However they are worded, all statements below give machine-learned estimates of the named method's results, not calculations or measurements. Some random noise has been added.

Checked the ML-r2SCAN interface segregation energy for Be substituting for Si at an interface site in the LaPd3/Si(001) stack (remark: an idealized interface) and got about -2.2 eV.
For the Te-on-O substitution as a nearest neighbour of substitutional Sr on the Sn site in litharge-type SnO, ML-HSE06 gives the pair binding energy (neutral charge states, negative if unbound) as about -0.20 eV.
In the ML-HSE06 description of the Pt interstitial trapped by the vacancy-dopant cluster Zn3V in silicon (remark: all defects neutral), the interstitial trapping energy is 2.9 eV.
The value we adopt for the ML-r2SCAN+rVV10 relaxed work of separation (impurity left on the energetically preferred surface) of Mo-ended SrMoO3(001) (cubic perovskite structure) coated with In(101), with 3.8e14 atoms/cm² of Cl at the boundary (remark: this method has passed no lab check, and failed one on pairs that react) is about 0.9 J/m².
Based on ML-r2SCAN, the bulk-to-interface transfer energy (dopant energy at the best interface site minus that in the semiconductor) for an interface between Pt and Ge(111) containing the C_i defect (remark: an idealized interface) is estimated at -1.7 eV.
Here the neutral-pair binding energy (positive when the pair is more stable than its separate neutral parts) for a defect pair in BN (F-43m) with the C_B substitutional defect next to an interstitial Pd atom is given by ML-HSE06 as 2.7 eV.
Applied to the nearest-neighbour configuration of one La atom in place of a host Si atom and In at a site normally held by Si in SiGe, ordered as zinc blende (the real alloy is random), ML-HSE06 gives the pair binding energy (energy of the isolated neutral defects minus that of the neutral pair) as 0.6 eV.
Checked the ML-HSE06 neutral-state binding energy for the nearest-neighbour configuration of the Na interstitial and a single Sr atom replacing Ga in GaP (F-43m) and got about 2.9 eV.
